Calculated results with some random noise added

θ-Al2O3, Hf in place of one Al atom next to a N atom occupying an O site
functional: approximate HSE06
E_B (neutral): 4.04 eV

monoclinic HfO2 (space group P21/c), vacancy left by a missing O atom and In substituting for Hf side by side
functional: approximate HSE06
+2/+1 level, VBM-referenced: 0.06 eV